| compound | symmetry | method | electronic dielectric constant |
|---|---|---|---|
| RhFe3Be2O8 | R-3m, #166 | ML-HSE06 | 5.0 |
| ordered K0.4Li0.6InO2 | I-4m2, #119 | ML-r2SCAN | 3.7 |